Rough figures, taken from calculations and perturbed at random.

In this work, the pairing energy (positive = bound) for Li_Zn^- + V_Zn^+ -> (Li_Zn-V_Zn)^0 for a pair made of a Zn monovacancy and Zn-site Li in zincblende ZnSe (F-43m, no. 216) (remark: Li_Zn–v_Zn can rearrange into a lower defect; the host may rearrange around v_Zn(+1)) at the approximate HSE06 level is about 0.55 eV.
[approximate HSE06 with spin–orbit coupling] The conduction band offset ΔEc (positive if lower in In0.375Ga0.625As) for an InGaAs (In content 37.5%)/InAsP (P content 37.5%) heterostructure, coherently strained to (001)-oriented InP is about 0.29 eV.
Entry for a pair made of Hf-site Ti and Hf-site Ba in m-HfO2: approximate HSE06 pairing energy (positive = bound) for Fermi energy at mid-gap = about 0.53 eV.
The entry for Ru_i diffusion in La2O3 (P-3m1, no. 164, hexagonal, charge state +2) (remark: If the spin changes on the way, to 2 unpaired electrons, the barrier in r2SCAN could be as low as 2.71 eV; If the spin changes on the way, to 2 unpaired electrons, the barrier in HSE06 could be as low as 2.69 eV) records the approximate r2SCAN 2D migration barrier in the (0 0 1) plane as 2.88 eV.
The p-type barrier height that approximate r²SCAN with HSE06 band edges assigns to the GaN(0001)/NbPt2 interface (remark: this method failed its lab check) is about 1.86 eV.
As for a pair made of a Ga monovacancy and Ga-site Cd in zincblende GaP (F-43m, no. 216) (remark: Cd_Ga–v_Ga can rearrange into a lower defect), the (3−/4−) CTL above the VBM with approximate HSE06 comes out at about 1.5 eV.
The approximate r2SCAN relative energy of the most stable configuration found at 5.68 Å separation (q = -1, closest pair set to zero) for Al on Ge's site next to Sn on Ge's site in diamond-cubic Ge (Fd-3m) is -0.27 eV.
Evaluating the valence band offset ΔEv (positive if lower in Ta0.9Si0.1O2.45) for the 1L MoTe2–amorphous Ta0.9Si0.1O2.45 interface (remark: a learned potential made the glass; this method failed its lab check) with approximate r²SCAN with hybrid band edges gives 4.2 eV.
For a pair made of an O monovacancy and Hf-site Ti in HfO2 (Pca21, no. 29), approximate HSE06 gives the metastable (3−/4−) CTL above the VBM as 5.77 eV.
Approximate HSE06 predicts the energy change on moving the impurity from the interior of GaAs to the interior of AlAs for Sc in place of Al or Ga at the interface of AlAs on GaAs(001) (1.56×10¹⁴ per cm²) to be about -0.19 eV.
Density functional theory with approximate HSE06 puts the pairing energy (positive = bound) for neutral defects for a pair made of an Al monovacancy and O-site N in alpha-Al2O3 (R-3c, no. 167) (remark: N_O–v_Al can rearrange into a lower defect; v_Al can rearrange into a lower defect) at about 3.4 eV.
